Estimates, from a fitted model

For each compound: ML-estimated Debye temperature θ_D [K]; ML-estimated melting point [K]; ML-estimated rigidity modulus [GPa]
LaAlRh 238, 1465, 30
monoclinic Sr2HoIrS6 [P21/c] 277, 1604, 33
Li6ZnSn2 336, 989, 25
Ho2Nb 197, 1615, 26
Co0.375Ni0.875Al 500, 1529, 78
ZnAg2GeS4 254, 1175, 20
NaRuO3 486, 1344, 59
LuOs3Sn2 276, 2099, 80